Approximate values: calculated results with some random noise added.

Entry for S substituting for Ge in plane 2 (site 4, 2 Ge and 2 Si neighbors) at the a-Ti0.50(Si,Ge)0.50/Si0.5Ge0.5 interface, wide sample 1: approximate r2SCAN (VASP, relaxed) bulk-to-site segregation energy = -1.9 eV.
At the approximate r2SCAN meta-GGA level, the maximum saddle-point energy of jumps in which the solute moves for diffusion of the As_{Si}-V_{Si} complex in 4H-silicon carbide (charge state -2, unpaired electrons: 1) is 2.3 eV.
Approximate HSE06 hybrid DFT predicts the segregation energy from bulk Si for Al in place of Ge or Si at the interface of Ge on Si(111) (1.95×10¹⁴ per cm²) to be -0.60 eV.
[approximate HSE06 hybrid DFT] The Eb (Fermi energy at mid-gap, isolated defects minus complex) for a F–Li defect pair (FO–LiGa) in beta-gallium(III) oxide (C2/m) is about 2.01 eV.
In the approximate r2SCAN meta-GGA description of SbSr on amorphous HfO2 (remark: a learned potential made the glass), the ideal work of separation with unrelaxed surfaces is 1.77 J m-2.
The relative energy (Si site in bulk-like Si0.5Ge0.5 vs. main interface site) for an interfacial N_Ge or N_Si defect in the Si0.5Ge0.5/Si(110) heterostructure (1.19 × 10¹⁴ atoms per square centimeter) (remark: another sort of site lies lower; the alloy is an ordered stand-in), according to approximate r2SCAN meta-GGA, is about 0.1 eV.
When Li_{i} migration in zinc-blende ZnSe (charge state +1) is treated with approximate r2SCAN meta-GGA, the three-dimensional migration energy is about 0.28 eV.
Approximate HSE06 hybrid DFT | a C–Si defect pair (CAs–SiAs) in zinc-blende gallium(III) arsenide | Eb (neutral pair from neutral constituents, isolated defects minus complex) | -0.3 eV
In the case of trigonal Si3N4 (10-10) with a GaP (110) overlayer, the conduction band offset (GaP relative to Si3N4) from approximate r2SCAN+rVV10 with HSE06 band edges is -2.2 eV.
For the bulk-to-site segregation energy for Al_Si at the a-Ti0.50Si0.50/Si contact (sample 14, plane 2, site 3, neighbours: 2 Ti, 4 Si), the approximate HSE06 + SOC value is -2.04 eV.
